Estimates, from a fitted model

# ML-estimated fundamental gap [electron volts]; ML-estimated bulk modulus K [GPa]
Br$_2$Cs$_2$F$_2$Sn 3.6 15
BaCu$_2$SnTe$_4$ 0.8 33
CuBi$_{1.88}$La$_{0.12}$O$_4$ 1.7 64
Ga$_4$NaO$_8$Y 4.6 110
SrLa4Mo5O17 0.8 140
Li$_2$PbS$_4$Sn 2.0 41
Ho0.85Tb0.15VO4 3.7 130
In$_2$S$_{2.7}$Te$_{0.3}$ 1.9 38
As$_{12}$BaSi$_7$ 1.2 44
Ca$_2$O$_6$TaY 4.7 150
Ca$_{0.2}$Ni$_{0.8}$O 3.3 170
NaF0.15Cl0.85 8.3 27
P-3m1 K3ScP1.85Ta0.15O8 5.9 63
P-1 CuH28C16S2 2.5 10
Ga$_2$GeNa$_2$Se$_6$ 2.6 24
Al$_{0.4}$Ga$_{0.6}$S 2.7 31
Sr3YRhO6 2.6 130
Zn5Fe4Pb6O17 2.2 80
BaGa2S6Sn 2.9 38
Cu$_{1.92}$Zn$_{0.9408}$Co$_{0.0392}$Ge$_{0.18}$Si$_{0.85}$Se$_4$ 1.9 72
GeS$_6$Sr$_2$ 2.6 39
MnSb1.92In0.08Se4 0.65 29
CdAgF3 4.2 72
Ag$_2$I$_2$La$_4$O$_{25}$P$_6$ 4.0 80